Values estimated by a neural network for real and hypothetical materials (not simulated directly)

Formula, Symmetry, System, Functional, Remark, Result
"InGaAs (In content 31.25%)/ZnMgSe (Zn content 18.75%) heterojunction, (001) orientation, at the in-plane lattice constant of Al₀.₁₈₇₅Ga₀.₈₁₂₅Sb", -, -, ML-HSE06 + SOC, this method failed a lab check, conduction-band offset (second layer minus the first layer) 1.1 eV
Li₂Na₃O₆Re, "C2/m, no. 12", -, ML-DFT-HSE06, without LO-TO splitting, highest-frequency Γ mode without LO–TO splitting 794 cm⁻¹
As₂Be₃F, "C2/c, no. 15", -, ML-DFT-r2SCAN, -, predicted band-gap energy 0.9 eV
Si-Ta-Al-O glass (cation ratio Si:Ta:Al = 60:23:17), -, -, ML-DFT-HSE06, a learned potential made the glass, predicted energy gap including band tails 5.0 eV
Im3̄m Fe(100) on top of I4̄2d AgInSe₂(110), -, -, ML-r²SCAN+rVV10 with HSE06 band edges, this method failed a lab check, n-type barrier height -0.2 eV
GaIn₂Sb₃, "Imm2, no. 44", -, ML-r²SCAN+rVV10, -, enthalpy of formation -0.2 eV atom⁻¹
Fe₂Ni₃O₆, "C2/m, no. 12", -, ML-r²SCAN+U and HSE06, -, static relative permittivity 14
C₁₆H₁₁ClOSe, "P1̄, no. 2", -, ML-r²SCAN+rVV10 and HSE06, -, static relative permittivity 4.0
amorphous Hf55Cu39Nb6 oxide, -, -, ML-DFT-r2SCAN, a learned potential made the glass, static relative permittivity 19
ScNi₂/InAlP₂(110) interface, -, -, ML-r²SCAN with HSE06 band edges, this method failed a lab check, n-type barrier height 0.9 eV
potassium tetraselenotungstate (K₂WSe₄), "C2/m, no. 12", -, ML-r²SCANh, -, enthalpy of formation -1.0 eV atom⁻¹
Al₂₄Au₅Ca₆Pd, "P4mm, no. 99", -, ML-DFT-r2SCAN, -, shear modulus μ 43 GPa
Sc2S3, Fddd, -, ML-DFT-r2SCAN, -, "isotope-pure κ_ph at T = 300 K, averaged over directions (BTE, r2SCAN) 6 W/mK"
amorphous Al69Sb31 oxynitride with 21% N, -, -, ML-DFT-r2SCAN, a learned potential made the glass, formation energy per atom -2.3 eV atom⁻¹
"R3̄m As(0001) on Fm3̄m Cu(100), coincidence cell 2", -, -, ML-r²SCAN+rVV10, this method failed a lab check, interface separation energy 1.5 J/m²
Al₂Cu₂Ga₂Ge₂Te₁₁, "Cc, no. 9", -, ML-DFT-r2SCAN, -, high-frequency dielectric constant 11
CdCu₂GeTe₄, "I4̄, no. 82", temperature: 300, ML-DFT-r2SCAN, -, "isotope-pure κ_ph at T = 300 K, averaged over directions (BTE, r2SCAN) 5 W/mK"
Al₃B₈Nb₂Pb₂, "Pmmm, no. 47", -, ML-DFT-r2SCAN, -, enthalpy of formation -0.3 eV atom⁻¹
MgSb₄Si₂Zn(110) surface, "I4̄, no. 82", -, ML-DFT-r2SCAN, -, surface energy per unit area 0.6 J/m²
HfMo2O8, R-3m, "Hf migration by the interstitial mechanism, charge: 2, path: the easiest", ML-HSE06 on a learned potential's paths, -, migration energy ΔE_m 1.6 eV
calcium metaniobate (CaNb₂O₆), "P4₂/mnm, no. 136", interstitial Nb, ML-r²SCAN with HSE06 band edges, further charges may be stable, transition level ε(0/1−) measured from the VBM 3.6 eV
O₂SnSr, "P2₁/c, no. 14", -, ML-DFT-HSE06, -, high-frequency dielectric constant 4.6
Hf₂₂.₃Al₁₁.₈La₆.₅O₃₄.₅N₂₅ glass, -, -, ML-r²SCAN+rVV10, a learned potential made the glass, Young's modulus of elasticity 139 GPa
CTa₃Zr₃(311) surface, "Fd3̄m, no. 227", -, ML-DFT-r2SCAN, -, work function φ 3.5 eV
amorphous SiO2/HfO2 with an oxide layer of 75% Ce and 25% Pa, -, -, ML-DFT-r2SCAN, a learned potential made the glass; this method failed a lab check; the HfO2 is largely crystalline, threshold voltage shift ΔV_th -0.45 V
Pt2Zn3, C2/m, -, ML-DFT-r2SCAN, -, shear modulus μ 49 GPa
amorphous Ni77Al23 oxynitride with 20% N, -, -, ML-r²SCAN+rVV10, a learned potential made the glass, material density 4.9 g/cc
elemental tin (Sn), "I4₁/amd, no. 141", dilute limit of Nb doping, ML-DFT-r2SCAN, -, dissolution energy from the elemental solute 1.6 eV
Ag₂GeSe₂Te, "Imm2, no. 44", "neutral Ag monovacancy, Ag-rich", ML-DFT-r2SCAN, -, ΔE_f 0.3 eV
InMnPt₂(331) surface, "Fm3̄m, no. 225", -, ML-DFT-r2SCAN, -, work function φ 4.5 eV
TiC/BAs(001) interface, -, -, ML-r²SCAN with HSE06 band edges, this method failed a lab check, n-type barrier height 0.9 eV
amorphous SiO2/HfO2 with an oxide layer of 50% Ac and 50% Sr, -, -, ML-DFT-r2SCAN, a learned potential made the glass; this method failed a lab check; the HfO2 is largely crystalline, threshold voltage shift ΔV_th -0.92 V